Estimates, from a fitted model

# ML-estimated thermal conductivity [W m⁻¹ K⁻¹]; ML-estimated bulk modulus [GPa]; ML-estimated modulus of rigidity [GPa]; ML-estimated coefficient of linear thermal expansion [10⁻⁶/K]
Fe3B0.97Nd0.03O5: 4.70 155 53 8.9
dysprosium indate: 9.1 165 64 7.9
CdAs3Br2Cl9: 0.53 11.8 6.4 31.6
SrH4TeIr2O10: 1.72 72 29.2 13.3
GaFe3O6: 8.3 211 78 9.6
CaZn(CO3)2: 3.11 98 43.8 13.5
Li0.27Ag0.03NbS2: 2.04 77 39.9 13.0
Ca4Gd0.8Al0.2B3O10: 2.18 107 45.7 7.4
YbCd4Bi3O10: 1.61 89 34.7 10.0
Tl2RbBiBr6: 0.230 14.5 6.8 32.2
Cu3GeP7: 4.22 85 52 9.1
ScRhSb: 8.9 122 54 12.1
LiEuMo2O8: 2.97 85 34.1 9.4
magnesium germanium phosphide: 21.5 71 32.9 4.3
Al4ZnP4Se: 13.0 81 44.3 4.7
Al0.24In0.76As: 7.1 62 31.4 5.4
Cs2KRhF6: 0.92 38.0 18.0 28.7
Mg0.14Sr0.06Ni0.2Co0.2Cu0.2Zn0.2O: 3.10 128 56 11.2
Er3Bi5O12: 1.49 78 42.2 10.2
Ag3SeI (Im-3m): 0.289 42.4 12.0 21.5
Mn3Ge2Te6: 1.60 28.3 14.5 12.5
Ag2MnGeSe4: 0.490 49.3 14.7 6.7
RbY(WO4)2: 2.81 107 38.6 10.2
Ti2Nb12P7: 13.6 199 108 8.6